Estimates for ideal, clean interfaces

surrogate r²SCAN+rVV10 gives WC (10-10)/Nd2O3 (0001) (remark: this method failed a lab check: work of separation) an ideal work of separation (W_sep) of 1.58 J/m2.